Estimates, from a fitted model

# ML-estimated bulk modulus [gigapascals]
TiHg₂O₄ 81
Mn₃.₈₁₁₄Zn₆.₂₁₈₆Co₂.₈₄ 107
Ga₀.₉₅B₀.₀₅Sb (F-43m) 59
Na₁.₀₀₂Al₁.₀₂₄Si₁.₅₇₉Ge₀.₄O₆ 135
Ti₄Cu₆Ir₃ 177
TbFe₂O₅ 157
Sn₀.₁₇Fe₀.₈₃ 129
La3NiH6Cl3O7 56
Sc6N5 191
Eu0.1Sr0.9Au5 103
Ca₅P₃O₁₂.₅₆F₀.₄₄H₀.₀₂₅ 95
Ag3C 101
K₂AlTlCdCl₈ 15.0
YbZn2Pt2 123
Si₃N₃.₁₅₃₅C₀.₅₅₆₅O₀.₂₂ 212
MoSiTe3 41.8